Machine-learning estimates for known or invented materials (not calculations):

ML-r²SCAN+rVV10 with HSE06 band edges run on P-3m1 PdTe2(0001) on P41212 SiO2(101) (remark: this method failed a lab check) finished: Schottky barrier to the conduction band = 3.27 eV
ML-r²SCAN+rVV10 run on I41/amd Sn(100) on I4/mmm Ba2ZnN2(101), fit 2 (remark: this method failed a lab check) finished: separation work = 0.98 J/m²
ML-r2SCAN run on CaCN2 [R-3m], neutral Ca vacancy, Ca-rich finished: defect formation enthalpy ΔH_f = 8.45 eV
ML-HSE06 + SOC run on junction between ZnO and In₀.₀₆₂₅Al₀.₃₁₂₅Ga₀.₆₂₅N (substrate: Mg₀.₃₁₂₅Zn₀.₆₈₇₅O(0001)) (remark: this method failed a lab check) finished: VBO (ZnO − In₀.₀₆₂₅Al₀.₃₁₂₅Ga₀.₆₂₅N) = 0.19 eV
ML-r2SCAN run on monoclinic O₆PdY₂Zn [P2₁/c, no. 14] finished: m_h* = 2.36 m₀
ML-PBEsol run on cubic AlHfZn₂ [Fm3̄m, no. 225] finished: ρ(300 K) = 10.4 micro-ohm cm
ML-r2SCAN run on rhombohedral AlBaMgPd [R3m, no. 160] finished: bare plasma frequency ω_pl = 4.25 eV
ML-r2SCAN run on Ta₃Ba/a-Al₂O₃ gate stack, with 7 O/nm² at the interface (remark: a learned potential made the glass; this method failed a lab check) finished: effective metal work function = 3.16 eV
ML-HSE06 + SOC run on Cd0.875Mg0.125Se/In0.25Al0.125Ga0.625As on GaSb(110) (remark: this method failed a lab check) finished: CBO (In₀.₂₅Al₀.₁₂₅Ga₀.₆₂₅As − Cd₀.₈₇₅Mg₀.₁₂₅Se) = -0.33 eV
ML-r²SCAN+rVV10 run on amorphous Si48Pd28Al24 oxide (remark: a learned potential made the glass) finished: mass per unit volume = 3.28 g/cm^3
ML-r2SCAN run on trigonal Ga₂N₃Sc(011̄2) surface [P3m1, no. 156] finished: surface formation energy = 1.66 J/m²
ML-r²SCAN+rVV10 run on film of TiN(001) on AlF₃(011̄2) (remark: this method failed a lab check) finished: ideal work of separation (W_sep) = 0.59 J/m²
ML-r²SCAN with HSE06 band edges run on orthorhombic BiCu₂S₂SbSe₂ [Iba2, no. 45], scandium at the antimony position (Sc_Sb), at the allowed chemical potentials that minimize its formation energy (remark: further charges may be stable) finished: formation energy (E_F = E_g/2) = 0.78 eV
ML-r²SCAN with HSE06 band edges run on ScSb/CdS(0001̄) Schottky junction (remark: this method failed a lab check) finished: Schottky barrier to the conduction band = 0.22 eV
ML-HSE06 run on amorphous Al-Si-Ta-O (cation ratio Al:Si:Ta = 50:28:22) (remark: a learned potential made the glass) finished: predicted bandgap with tail states = 5.02 eV
ML-HSE06 run on hexagonal carborundum (SiC) [P6₃mc, no. 186], zinc at the carbon position (Zn_C) (remark: further charges may be stable) finished: trap level E_t − E_v (+/0) = 1.42 eV
ML-r²SCAN, quasi-harmonic to first order run on rhombohedral OSiSm [R3̄m, no. 166] finished: mean linear thermal expansion coefficient at 300 K from r2SCAN = 7.9 ppm/K
ML-r²SCAN with HSE06's shift run on amorphous Si37As21Se42 (remark: a learned potential made the glass; this method failed a lab check) finished: predicted Tauc band gap = 1.95 eV
ML-r²SCAN+rVV10 run on orthorhombic molybdenum dioxydibromide (MoO₂Br₂) [Cmcm, no. 63] (remark: without LO-TO splitting) finished: highest optical phonon frequency at Γ = 871 cm^-1
ML-HSE06 run on rhombohedral caesium hexafluoroarsenate (CsAsF₆) [R3̄, no. 148], (145̄0) slab, from the bulk band edges finished: valence band maximum below the vacuum level = 10.95 eV
ML-r2SCAN run on tetragonal cupric ferrite (CuFe₂O₄) [P4₂/mbc, no. 135] finished: optical permittivity ε_opt = 6.65
ML-r²SCAN+U+rVV10 run on orthorhombic Al₄CuO₇(110) surface [Cmcm, no. 63] finished: valence band maximum below the vacuum level = 6.62 eV
ML-r²SCAN+rVV10 run on amorphous (Zr₀.₆₁Ge₀.₂₂Te₀.₁₇)O₂ (remark: a learned potential made the glass) finished: E_form = -2.79 eV per atom
an ML model of a learned potential run on amorphous Ga25Se55Si20 finished: density (d) = 3.90 g/cm^3
ML-r2SCAN run on trigonal Ga₈Ni₉Zn(0001) surface [P3̄1m, no. 162] finished: surface formation energy = 1.36 J/m²
ML-r2SCAN run on hexagonal O₉Rh₂Se₃ [P6₃/m, no. 176] finished: predicted bandgap = 1.76 eV
ML-HSE06 run on monoclinic AlCd₂CuSe₄ [Cm, no. 8] finished: optical permittivity ε_opt = 6.25
ML-r2SCAN run on tetragonal Ga₂MgN₄Si [I4̄2m, no. 121] finished: optical permittivity ε_opt = 4.75
ML-r2SCAN run on ZrTa4S8 [P63/mmc] finished: ρ(300 K) = 71 micro-ohm cm
ML-r2SCAN run on tetragonal MnPd₆Zr [P4/mmm, no. 123] finished: modulus of rigidity = 66 GPa
ML-r²SCAN+rVV10 with HSE06 band edges run on rhombohedral tungsten(IV) sulfide (WS₂) [R3m, no. 160], nitrogen at the sulfur position (N_S), at the allowed chemical potentials that minimize its formation energy (remark: further charges may be stable) finished: formation energy (E_F = E_g/2) = 0.77 eV
ML-r2SCAN run on Hf2TiAl [Pmma], (100) surface finished: work function = 4.24 eV